Surrogate-model predictions

an orthorhombic Pd7Se4(010)/cubic LaNi2(110) stack was studied in surrogate r²SCAN+rVV10, where its work of separation per unit area equals 3.36 J/m^2.

an orthorhombic TaB(010)/cubic Rb2S(110) stack was studied in surrogate r²SCAN+rVV10 (remark: this method failed a lab check: work of separation), where its work of separation per unit area equals 1.02 J/m^2.

Within surrogate r²SCAN+rVV10, a cubic Cr(110)/cubic Ag(110) stack is found to have a work of separation per unit area of 2.87 J/m^2.

Within surrogate r²SCAN+rVV10, a trigonal Ti3O(0001)/cubic K2O(111) stack (remark: this method failed a lab check: work of separation) is found to have a work of separation per unit area of 0.6 J/m^2.